Estimated by a model fitted to DFT

Calculations on CoSn(20-21) (P6/mmm) on a Sr2Ge(100) (Pnma) substrate with ML-predicted r2SCAN+rVV10 (remark: this method failed a lab check: work of separation) yield a work of separation per unit area of 1.3 J m⁻².
With ML-predicted r2SCAN+rVV10, we obtain for Ba3SnO(100) (Pm-3m) on a NdPt2(100) (Fd-3m) substrate a work of separation per unit area of 2.38 J m⁻².
With ML-predicted r2SCAN+rVV10, we obtain for P63/mmc PtSn(10-10) on P213 CoSi(111) a work of separation per unit area of 2.62 J m⁻².
Calculations on Ti5Si4(101) (P4_12_12) on a Ta4N5(001) (I4/m) substrate with ML-predicted r2SCAN+rVV10 yield a work of separation per unit area of 2.69 J m⁻².
Calculations on YB2(10-10) (P6/mmm) on a MoP(10-10) (P-6m2) substrate with ML-predicted r2SCAN+rVV10 yield a work of separation per unit area of 3.59 J m⁻².
With ML-predicted r2SCAN+rVV10, we obtain for HoHg(110) (Pm-3m) on an Al2O3(01-12) (R-3c) substrate (remark: this method failed a lab check: work of separation) a work of separation per unit area of 1.68 J m⁻².
With ML-predicted r2SCAN+rVV10, we obtain for P213 PtAl(100) on Fm-3m KI(100) (remark: this method failed a lab check: work of separation) a work of separation per unit area of 0.61 J m⁻².
Calculations on MgRh2O4(110) (Fd-3m) on a Ba2CaWO6(112) (I4/m) substrate with ML-predicted r2SCAN+rVV10 yield a work of separation per unit area of 3.28 J m⁻².
Calculations on I4/mmm VNi3(112) on Immm CsS(011) with ML-predicted r2SCAN+rVV10 (remark: this method failed a lab check: work of separation) yield a work of separation per unit area of 1.48 J m⁻².
Calculations on YH2(111) (Fm-3m) on a HfS2(0001) (P-3m1) substrate with ML-predicted r2SCAN+rVV10 (remark: this method failed a lab check: work of separation) yield a work of separation per unit area of 1.54 J m⁻².
With ML-predicted r2SCAN+rVV10, we obtain for Fddd Sc2Se3(001) on F-43m CdSe(110) a work of separation per unit area of 0.45 J m⁻².
Calculations on Ni(111) (Fm-3m) on a FeAl3Si2(110) (Pbcn) substrate with ML-predicted r2SCAN+rVV10 yield a work of separation per unit area of 3.97 J m⁻².
Calculations on PtAl(100) (P2_13) on a HfRu(100) (Pm-3m) substrate with ML-predicted r2SCAN+rVV10 yield a work of separation per unit area of 4 J m⁻².
Calculations on YPt2(111) (Fd-3m) on a KO(010) (Cmce) substrate with ML-predicted r2SCAN+rVV10 (remark: this method failed a lab check: work of separation) yield a work of separation per unit area of 1.38 J m⁻².
Calculations on Cd(10-11) (P6_3/mmc) on a HfRu(111) (Pm-3m) substrate with ML-predicted r2SCAN+rVV10 yield a work of separation per unit area of 3.17 J m⁻².
With ML-predicted r2SCAN+rVV10, we obtain for SrN6(001) (Fddd) on a CuRhO2(10-11) (R-3m) substrate a work of separation per unit area of 1.09 J m⁻².
Calculations on InSe(0001) (P6_3/mmc) on a Te(10-10) (P3_121) substrate with ML-predicted r2SCAN+rVV10 yield a work of separation per unit area of 0.24 J m⁻².
With ML-predicted r2SCAN+rVV10, we obtain for Mo3Al2C(100) (P4_132) on a Ba2ZrO4(001) (I4/mmm) substrate (remark: this method failed a lab check: work of separation) a work of separation per unit area of 1.51 J m⁻².
Calculations on Co(111) (Fm-3m) on a BaNb4O6(001) (P4/mmm) substrate with ML-predicted r2SCAN+rVV10 yield a work of separation per unit area of 1.81 J m⁻².
Calculations on SrS(100) (Fm-3m) on a LaSeF(0001) (P6_3/mmc) substrate with ML-predicted r2SCAN+rVV10 yield a work of separation per unit area of 0.73 J m⁻².
With ML-predicted r2SCAN+rVV10, we obtain for P-6m2 WN(10-10) on Pnma SnS(100) (remark: this method failed a lab check: work of separation) a work of separation per unit area of 0.6 J m⁻².
Calculations on Sc2O2S(0001) (P6_3/mmc) on a Cu2O(111) (Pn-3m) substrate with ML-predicted r2SCAN+rVV10 yield a work of separation per unit area of 1.08 J m⁻².
Calculations on a Cd(0001)/Ta-terminated Ta2B(001) stack with ML-predicted r2SCAN+rVV10 (remark: this method has passed no lab check, and failed one on pairs that react) yield an interface separation energy of 2.6 J m⁻².
With ML-predicted r2SCAN+rVV10, we obtain for La(111) (Fm-3m) on a Cu2GeTe3(101) (Imm2) substrate a work of separation per unit area of 1.97 J m⁻².